compound  functional  remark  barrier height ΦBn [eV]
Cu(100)–MoSi2N4 monolayer interface  ML-r2SCAN+rVV10 with HSE06 band edges  this method failed a lab check  0.13
PdTe2–MoTe2 monolayer interface  ML-r2SCAN+rVV10 with HSE06 band edges  this method failed a lab check  0.84
Co(10-10)–α-In2Se3 monolayer (tetrahedral In down) interface  ML-r2SCAN+rVV10 with HSE06 band edges  this method failed a lab check  0.20
monolayer InSe on As(01-12)  ML-r2SCAN+rVV10 with HSE06 band edges  this method failed a lab check  0.43
ZrTe2–BiOCl monolayer interface  ML-r2SCAN+rVV10 with HSE06 band edges  this method failed a lab check  0.32
Ag(100)–arsenene monolayer interface  ML-r2SCAN+rVV10 with HSE06 band edges  this method failed a lab check  0.55
NbC(100)–phosphorene monolayer interface  ML-r2SCAN+rVV10 with HSE06 band edges  this method failed a lab check  0.17
monolayer MoSSe (S side down) on Mg(0001)  ML-r2SCAN+rVV10 with HSE06 band edges  this method failed a lab check  0.30
monolayer α-In2Se3 (tetrahedral In down) on Mg(10-10)  ML-r2SCAN+rVV10 with HSE06 band edges  this method failed a lab check  0.01
monolayer MoSSe (Se side down) on Sc(0001)  ML-r2SCAN+rVV10 with HSE06 band edges  this method failed a lab check  0.68
In(001)–HfSe2 monolayer interface  ML-r2SCAN+rVV10 with HSE06 band edges  this method failed a lab check  0.21
Cu3Au(111)–SnO monolayer interface  ML-r2SCAN+rVV10 with HSE06 band edges  this method failed a lab check  1.48